Predictions of a model fitted to DFT for real and hypothetical materials.

Task: estimate the ML-HSE06 result for Ca3SnI8 (space group R-3m).
Answer: optical polarizability 59.4 Å³ per formula unit

Task: estimate the ML-HSE06 result for SrAgSF (space group No. 129).
Answer: optical polarizability 9.7 Å³ per formula unit

Task: estimate the ML-r²SCAN result for BiPdNbO6 (space group No. 149).
Answer: optical polarizability 20.1 Å³ per formula unit

Task: estimate the ML-r²SCAN and PBEsol+U result for Cs2PaAlV3CoSe11 (space group No. 1).
Answer: optical polarizability 76 Å³ per formula unit

Q: What does ML-HSE06 give for Cs2Al2O3F2 (space group C2/m)?
A: The optical polarizability is 12.6 Å³ per formula unit.

Q: What does ML-HSE06 give for Sc(HSiO2)3 (space group No. 5)?
A: The optical polarizability is 13.0 Å³ per formula unit.

Task: estimate the ML-HSE06 result for GdBrF (space group No. 186).
Answer: optical polarizability 9.0 Å³ per formula unit

Task: estimate the ML-r²SCAN result for BaPt2W2SO10 (space group No. 83).
Answer: optical polarizability 33.4 Å³ per formula unit